Sc2ZrMoRu4 [R-3m], (10-14) surface / ML-LDA / work function 3.90 eV